Estimates for ideal, clean interfaces

ML-r²SCAN+rVV10 gives Ni(100) deposited on Hf3Ge(100) a work of separation of 4.27 J/m^2.

ML-r²SCAN+rVV10 predicts that bcc W(110) deposited on SrNbO3(100) has a work of separation of 2.74 J/m^2.